Estimated by a model fitted to DFT

ML-estimated r²SCAN+rVV10 predicts that Fm-3m CaS(100) on P4/nmm LaCuOSe(102) has a work per unit area to separate the interface into two free surfaces of 1 J/m^2.
ML-estimated r²SCAN+rVV10 predicts that a film of hexagonal ruthenium(10-10) on cubic YIr<sub>2</sub>(111) has a work per unit area to separate the interface into two free surfaces of 4.11 J/m^2.